Rough figures, taken from calculations and perturbed at random.

Next is MgBr2 on MoTe2, where approximate r²SCAN+rVV10 with HSE06 band edges puts the CBO (MgBr₂ relative to MoTe₂) at about 1.5 eV.
The approximate r²SCAN+rVV10 with HSE06 band edges CBO (CF relative to MgAl₂Se₄) for CF on MgAl2Se4 is about -0.90 eV.
For the CBO (GaS relative to ZrNCl) of the 2D heterostructure GaS/ZrNCl, approximate r²SCAN+rVV10 with HSE06 band edges yields about 1.29 eV.
Based on approximate r²SCAN+rVV10 with HSE06 band edges, the CBO (LaOBr relative to HfSSe) for the 2D heterostructure LaOBr/HfSSe is estimated at about 2.53 eV.
The table lists the approximate r²SCAN+rVV10 with HSE06 band edges CBO (PtS₂ relative to MoO₃) for the 2D heterostructure PtS₂/MoO₃ (remark: unreliable, as it has next to no gap) as 2.1 eV.
The approximate r²SCAN+rVV10 with HSE06 band edges data give the CBO (PbFI relative to In₂Se₃-oct) for the 2D heterostructure PbFI/In2Se3-oct as 1.0 eV.
When BiOCl on ZrNBr is treated with approximate r²SCAN+rVV10 with HSE06 band edges, the CBO (BiOCl relative to ZrNBr) is about -0.1 eV.
Estimated CBO (PtSTe relative to TiNBr) for the 2D heterostructure PtSTe/TiNBr (remark: unreliable, as it has next to no gap) (approximate r²SCAN+rVV10 with HSE06 band edges): 0.84 eV.
Approximate r²SCAN+rVV10 with HSE06 band edges | the 2D heterostructure ZrS₃/WS₂ | CBO (ZrS₃ relative to WS₂) | -0.9 eV
For BiOCl on antimonene, the CBO (BiOCl relative to antimonene) at the approximate r²SCAN+rVV10 with HSE06 band edges level of theory is about -0.93 eV.
With the approximate r²SCAN+rVV10 with HSE06 band edges functional, the CBO (PtTeS relative to GaSe) for the 2D heterostructure PtTeS/GaSe works out to about -2.01 eV.
For the 2D heterostructure CdCl₂/MoSi₂N₄, the CBO (CdCl₂ relative to MoSi₂N₄) expected from approximate r²SCAN+rVV10 with HSE06 band edges is about 0.0 eV.
Note that the approximate r²SCAN+rVV10 with HSE06 band edges CBO (antimonene relative to In₂Se₃-tet) for the 2D heterostructure antimonene/In2Se3-tet is 0.23 eV.
System: MoSe2 on MoS2; functional: approximate r²SCAN+rVV10 with HSE06 band edges; CBO (MoSe₂ relative to MoS₂): 0.26 eV.
